## intermetallic Y$_{3}$Hg$_{2}$ (#127)
ML-r2SCAN+rVV10 results
heat of formation: -0.46 eV/atom

## Pnma NiGe(001)/Fm-3m ZrN(100)
ML-r2SCAN+rVV10 results
remark: this method failed a lab check
ideal work of separation: 1.99 J m⁻²